Estimates from a network trained on simulations for possibly hypothetical materials.

tungsten mononitride [Fd-3m], N and W on each other's sites, charge: 0 / ML-r²SCAN / ΔE for site exchange of a nearby atom pair: 7.45 eV
Hf<sub>3</sub>Co<sub>2</sub>Pd<sub>2</sub>As<sub>4</sub> [Pm] / ML-HSE06 / predicted E<sub>gap</sub>: 0.00 eV
CsBa<sub>5</sub>I<sub>5</sub> [C2/m] / ML-r2SCAN+rVV10 / Drude plasma energy ħΩ_p: 1.74 eV
amorphous Si66Zr34 oxide / ML-r2SCAN+rVV10 (remark: a learned potential made the glass) / energy of formation: -3.17 eV per atom
Hg<sub>x</sub>Cd<sub>1−x</sub>Te (x = 0.6875)–Hg<sub>x</sub>Mg<sub>1−x</sub>Te (x = 0.0625) heterointerface on a (001) CdTe substrate / ML-HSE06 with spin–orbit coupling (remark: this method failed a lab check) / valence band step from Hg<sub>0.0625</sub>Mg<sub>0.9375</sub>Te to Hg<sub>0.6875</sub>Cd<sub>0.3125</sub>Te: 0.89 eV
Y8Ga7AlO24 [P-1] / ML-HSE06 / predicted E<sub>gap</sub>: 6.04 eV
RbNa<sub>2</sub>LaS<sub>3</sub> [C2/c] / ML-r2SCAN+rVV10 / m<sub>h</sub>*: 2.68 m_e
amorphous Ta<sub>0.38</sub>Si<sub>0.35</sub>Y<sub>0.22</sub>Sr<sub>0.05</sub>O<sub>1.015</sub>N<sub>0.677</sub> / ML-r²SCAN (remark: a learned potential made the glass) / predicted band gap E<sub>g</sub> including band-tail states: 2.75 eV
La2ZnS4 [P21/m], (11-1) surface / ML-r2SCAN+rVV10 / ionization potential: 5.55 eV
tetragonal Ni<sub>3</sub>P(110) grown on trigonal BaSb<sub>2</sub>O<sub>6</sub>(11-20), fit 2 / ML-r2SCAN+rVV10 (remark: this method failed a lab check) / W<sub>sep</sub>: 1.55 J/m^2
C<sub>11</sub>H<sub>12</sub>ClN [P2<sub>1</sub>] / ML-r2SCAN+rVV10 / m<sub>h</sub>*: 7.3 m_e
CdZnTe<sub>2</sub>(001) with a ScAg<sub>4</sub> overlayer / ML-r²SCAN / areal energy density of the interface: 0.12 J/m^2
Be<sub>27</sub>Zn<sub>2</sub>PoGeS<sub>30</sub> [I-42m], (101) slab / ML-r2SCAN+rVV10 / ionization potential: 5.44 eV
β-(Al<sub>x</sub>Ga<sub>1−x</sub>)<sub>2</sub>O<sub>3</sub> (x = 0.25)–β-Al<sub>0.75</sub>In<sub>0.5</sub>Ga<sub>0.75</sub>O<sub>3</sub> heterointerface on a (010) β-Al<sub>0.5</sub>In<sub>0.5</sub>GaO<sub>3</sub> substrate / an ML model of a dielectric-dependent hybrid with spin–orbit coupling (remark: this method failed a lab check) / valence band step from β-Al<sub>0.75</sub>In<sub>0.5</sub>Ga<sub>0.75</sub>O<sub>3</sub> to β-Al<sub>0.5</sub>Ga<sub>1.5</sub>O<sub>3</sub>: 0.09 eV
L12 VIr<sub>3</sub>(111)/monoclinic Ta<sub>2</sub>O<sub>5</sub>(110) / ML-r2SCAN+rVV10 with HSE06 band edges (remark: this method failed a lab check) / Schottky barrier Φ<sub>n</sub>: 1.54 eV
a-Si25Al12.7Zr4.7O15.5N42 / ML-r²SCAN (remark: a learned potential made the glass) / ε<sub>s</sub>: 10.4
K<sub>4</sub>AmF<sub>10</sub> [C2/m] / ML-r²SCAN / E<sub>f</sub>: -2.95 eV per atom
film of MoHf on a-SiO<sub>2</sub> / ML-r²SCAN (remark: a learned potential made the glass; this method failed a lab check) / WF_eff: 3.80 eV
amorphous Ge29Si17Sb12Se42 / an ML model of a learned potential / mass density (ρ): 4.24 g/cm^3
CdZrCl<sub>6</sub> [P-31m] / ML-r2SCAN+rVV10 / m<sub>h</sub>*: 2.89 m_e
CsClF<sub>6</sub> [R-3] / ML-r²SCAN / static dielectric constant ε<sub>0</sub>: 6.55
amorphous Ge<sub>45</sub>Si<sub>14</sub>Se<sub>41</sub> / an ML model of a learned potential / mass density (ρ): 4.27 g/cm^3
La(001) on Si-ended Ti3SiC2(0001) (312 MAX structure) / ML-r2SCAN+rVV10 (remark: this method failed a lab check) / W<sub>sep</sub>: 3.03 J/m^2
MgMnGe2O6 [R3] / ML-r2SCAN+U / predicted E<sub>gap</sub>: 2.60 eV